{"compound": "hexagonal Nb₃V₃Ni₆Rh₄", "space_group": "P6₃/mmc", "method": "ML-r2SCAN", "plasma frequency [eV]": 2.20}
{"compound": "silicon boron calcium oxide glass (B/(Si+B+Ca) = 0.39, Ca/(Si+B+Ca) = 0.13)", "method": "ML-r2SCAN+rVV10", "remark": "a learned potential made the glass", "Young's modulus [GPa]": 50.5}
{"compound": "InAs0.0625P0.9375/In0.25Ga0.75As0.5Sb0.5 on InAs(001)", "method": "ML-HSE06 + SOC", "remark": "this method failed a lab check", "hole barrier from the first layer into the second [eV]": -0.63}
{"compound": "V3Mn4Al", "space_group": "Pmmm", "system": "(010) surface", "method": "ML-r2SCAN+rVV10", "work function [eV]": 4.63}
{"compound": "monoclinic Na₂HfSe₂S", "space_group": "C2/m", "method": "ML-r2SCAN", "mean electron mass [electron masses]": 0.81}
{"compound": "CaAgP", "space_group": "Aem2", "system": "Ag and P on each other's sites, charge: 0", "method": "ML-r2SCAN+rVV10", "energy to exchange two nearby atoms [eV]": 2.41}
{"compound": "CuGa on amorphous ZrO2", "method": "ML-r2SCAN", "remark": "a learned potential made the glass; this method failed a lab check", "effective work function [eV]": 4.02}
{"compound": "monoclinic LiGeSbO₅ (010) surface", "space_group": "Cc", "method": "ML-r2SCAN+rVV10", "surface energy [J/m²]": 1.55}
{"compound": "Ac2Se3", "space_group": "Pnma", "method": "ML-r2SCAN", "mean electron mass [electron masses]": 0.47}
{"compound": "monoclinic Ti₃MgN₂", "space_group": "Pm", "method": "ML-r2SCAN+rVV10", "plasma frequency [eV]": 3.04}
{"compound": "Pm3̄m CoGa(110)/Pnma LaLuO₃(100) interface", "method": "ML-r2SCAN+rVV10", "remark": "this method failed a lab check", "work of separation [J/m²]": 1.34}
{"compound": "Rb3RhS3", "space_group": "P21/c", "method": "ML-r2SCAN+rVV10 and HSE06", "static permittivity": 8.0}
{"compound": "orthorhombic BaTiSe₃", "space_group": "C222₁", "method": "ML-HSE06", "predicted band gap [eV]": 0.10}
{"compound": "monoclinic SnP₂S₆", "space_group": "Cc", "method": "ML-r2SCAN+rVV10", "energy of formation [eV per atom]": -0.34}
{"compound": "triclinic Pt₃CTe (100) surface", "space_group": "P1̄", "method": "ML-r2SCAN", "adsorption energy of H by r2SCAN [eV]": -0.22}
{"compound": "orthorhombic Sc₃SnN", "space_group": "Cmcm", "method": "ML-r2SCAN", "predicted band gap [eV]": 0.00}
{"compound": "amorphous C49Cu22In29 at 2.034 g/cm³", "method": "ML-r2SCAN+rVV10", "remark": "a learned potential made the glass", "formation energy [eV/atom]": 0.34}
{"compound": "LaAu2S2", "space_group": "I41/amd", "system": "Au and La on each other's sites, charge: 0", "method": "ML-r2SCAN+rVV10", "energy to exchange two nearby atoms [eV]": 2.88}
{"compound": "tetragonal Er₂CoGa₈", "space_group": "P4/mmm", "method": "ML-r2SCAN", "bulk modulus [GPa]": 89}
{"compound": "cubic TaMnRuIr", "space_group": "F4̄3m", "method": "ML-r2SCAN", "energy of formation [eV per atom]": -0.55}
{"compound": "Ba2ZnBiP", "space_group": "P21/m", "system": "(100) surface, from the bulk band edges", "method": "ML-r2SCAN+rVV10", "ionization potential [eV]": 2.82}
{"compound": "monoclinic Ge₂CoCrO₆", "space_group": "P2₁/c", "method": "ML-r2SCAN+U and HSE06", "electronic permittivity": 3.96}
{"compound": "trigonal RbTaTeO₆", "space_group": "P3̄1c", "method": "ML-r2SCAN", "static permittivity": 9.4}
{"compound": "barium tungsten phosphorus oxide glass (Ba₀.₈₆W₀.₁P₀.₀₄O₁.₂₆)", "method": "ML-r2SCAN+rVV10", "remark": "a learned potential made the glass", "formation energy [eV/atom]": -2.89}